rock salt-structured TaN(001)/Y(0001) interface by ML-r2SCAN+rVV10 (remark: this method failed a lab check) => work of separation 2.83 J/m²